compound  symmetry  system  theory  remark  result
(0001)-oriented rhombohedral Zr$_3$Cd$_2$B$_4$ surface  R$\bar{3}$m  -  ML-r2SCAN meta-GGA  -  electron work function 4.36 eV
a-Ge$_{22}$As$_{24}$Te$_{16}$S$_{38}$  -  -  ML-r2SCAN+D3  a learned potential made the glass  form. energy -0.08 eV/atom
MnSi2  C2/m  neutral Mn vacancy, Mn-rich  ML-r2SCAN meta-GGA  -  ΔE$_f$ 2.31 eV
NaTaO$_3$/KTaO$_3$, pseudomorphic on SrHfO$_3$(001)  -  -  an ML model of a dielectric-dependent hybrid+SOC  this method failed a lab check  hole barrier from NaTaO$_3$ into KTaO$_3$ 0.01 eV
(0001)-oriented trigonal InRu$_3$Al$_2$ surface  P$\bar{3}$m1  -  an ML model of the study of adsorption in HSE06+D4 (starting from r2SCAN's structures)  -  adsorption energy E$_{ads}$ of H$_2$O calculated using HSE06 with the D4 dispersion correction -0.62 eV
Ge/Ga$_{0.9375}$Al$_{0.0625}$As, pseudomorphic on GaAs$_{0.875}$Sb$_{0.125}$(001)  -  -  ML-HSE06+SOC  this method failed a lab check  hole barrier from Ge into Al$_{0.0625}$Ga$_{0.9375}$As 0.58 eV
Fm-3m Ag(100) on F-43m AlSb(100), fit 2  -  -  ML-r2SCAN+rVV10  this method failed a lab check  ideal work of separation 1.45 J/m2
film of CaMg$_2$ on InAlAs$_2$ (110)  -  -  ML-r2SCAN with HSE06 band edges  this method failed a lab check  φ$_{Bn}$ 0.23 eV